{"formula": "BaMo2O6", "sg": "I41/a", "xc": "ML-DFT-r2SCAN", "maximum local magnetic moment [μ_B]": 0.43}
{"formula": "PdCrSe3", "sg": "P-3", "xc": "ML-r2SCAN+rVV10", "maximum local magnetic moment [μ_B]": 2.89}